# Surrogate-model predictions for materials that may not exist (not calculations)

compound  symmetry  functional  predicted electronic band gap [eV]
CaZrBiAs  P-3m1  ML-r2SCAN  0.0